Estimated by a model fitted to DFT

1. film of P6$_3$/mmc NiAs(10$\bar{1}$0) on Fm$\bar{3}$m ZrB$_{12}$(111): ML-predicted r2SCAN+rVV10 work of interfacial separation 2.11 J/m2